# Learned estimates of DFT results for known or invented materials (not simulated directly)

* YCrF6 (R-3, #148): ML-r²SCAN ΔE_f -3.68 eV atom⁻¹